Compound	Space group	Method	Predicted electronic band gap [eV]
Ge5 O12 Sn1	P$\bar{3}$1m, no. 162	ML-DFT-HSE06	3.50
Hf3Al2Ge3N10	Cc	ML-DFT-HSE06	3.28
SrBaCl2F2	P4/nmm	ML-DFT-HSE06	7.00
BiB3S6	P1	ML-G0W0 with spin-orbit coupling	1.95
C$_{13}$H$_{32}$Cl$_{2}$N$_{2}$O$_{2}$	P1, no. 1	ML-DFT-HSE06	6.79
Ca1 Hf1 Nb2 O7 Pd1	Cmcm, no. 63	ML-DFT-HSE06	0.70
LaBiSe	P4/nmm	ML-DFT-HSE06	0.00
SrNbMoO$_{6}$ (strontium niobium molybdenum oxide)	P4$_{2}$nm, no. 102	ML-DFT-HSE06	1.70
C$_{2}$H$_{6}$O$_{6}$Zn	P2$_{1}$/c, no. 14	ML-G0W0 with spin-orbit coupling	8.55
RbInGeCl6	P-1	ML-DFT-HSE06	4.06
Li1 S4 Sb2 Sn1	Pmc2$_{1}$, no. 26	ML-DFT-HSE06	0.00
CsTi2Mo3Br9F7	P21/m	ML-DFT-HSE06	2.01